| crystal | symmetry | system | theory | remark | (+/0) level relative to the valence band maximum [eV] |
|---|---|---|---|---|---|
| YAgSe2 | P212121 | F on Se's site | ML-r²SCAN with HSE06 band edges | further charges may be stable | 1.81 |
| CuBeGaSe3 | Cm, no. 8 | substitutional Al impurity at the Be site (AlBe) | ML-HSE | further charges may be stable | 1.74 |
| Zr3N4 | I-43d | Nb on Zr's site | ML-r²SCAN with HSE06 band edges | further charges may be stable | 1.58 |
| Ag6W3O8(SbO3)4 | C2/c, no. 15 | interstitial W (W(i)) | ML-r²SCAN with HSE06 band edges | further charges may be stable | 1.80 |
| K4Rb2Mg3Be3As6 | Pbcn | interstitial As | ML-HSE | further charges may be stable | 0.32 |
| BaPdO2 | Cmcm, no. 63 | missing O atom (VO) | ML-DD-RSH-CAM | further charges may be stable | 1.41 |
| Ga2CO5 | Cmcm | interstitial C | ML-r²SCAN with HSE06 band edges | further charges may be stable | 3.54 |
| InSe | R3m, no. 160 | substitutional F impurity at the Se site (FSe) | ML-DD-RSH-CAM | further charges may be stable | 1.15 |
| BaSm2PtO5 | P4/mbm | N on O's site | ML-r²SCAN with HSE06 band edges | further charges may be stable; 4f levels left out | 1.02 |
| NbO(AsO4) | P4/n, no. 85 | substitutional C impurity at the As site (CAs) | ML-DD-RSH-CAM | further charges may be stable | 2.07 |
| Cu2Al2TeSe3 | C2, no. 5 | substitutional Mn impurity at the Cu site (MnCu) | ML-HSE | further charges may be stable | 1.88 |
| ordered Hf0.75Ti0.25O2 | I-42m, no. 121 | substitutional Nb impurity at the Hf site (NbHf) | ML-DD-RSH-CAM | further charges may be stable | 4.24 |
| BaClF | P4/nmm, no. 129 | missing F atom (VF) | ML-DD-RSH-CAM | further charges may be stable | 6.60 |
| SrZrO3 | Pm-3m, no. 221 | substitutional F impurity at the O site (FO) | ML-HSE | further charges may be stable | 4.98 |
| Ba4Bi2O | I4mm | La on Ba's site | ML-r²SCAN+rVV10 with HSE06 band edges | further charges may be stable | 1.07 |
| ordered MgTe0.5Se0.5 | I-42d, no. 122 | substitutional vanadium impurity at the Mg site | ML-r²SCAN+rVV10 with HSE06 band edges | further charges may be stable | 1.40 |